| compound | space group | case | method | remark | result |
|---|---|---|---|---|---|
| NaCa3MgFeGe4O14 | #1 | - | ML-HSE06, on the structure from r2SCAN+U | - | ε_inf 3.08 |
| Mg impurity in Cu at T = 900 K | - | - | ML-r2SCAN | - | ΔG_seg (bulk → GB) -0.44 eV |
| SbMg2O4F | P32 | F vacancy, in the growth that favours it most | ML-r2SCAN with HSE06 band edges | further charges may be stable | formation energy with the Fermi level at midgap 0.32 eV |
| BaCd2Zn2Se5 | #115 | - | ML-G0W0 with spin-orbit coupling | - | estimated band gap 2.09 eV |
| MgBe5ZnSe2S5 | P-1 | - | ML-r2SCAN+rVV10 | - | heat of formation -1.13 eV per atom |
| FeNiP6 | Pna21 | (011) surface | ML-r2SCAN+rVV10 | - | ionization potential (IP) 5.22 eV |
| NaAg3Se4 | #13 | - | ML-r2SCAN+rVV10 | - | heat of formation -0.27 eV per atom |
| Ir(100)–1L MoSSe (S side down) interface | - | - | ML-r2SCAN+rVV10 with HSE06 band edges | this method failed a lab check | barrier height Φ_Bn 0.75 eV |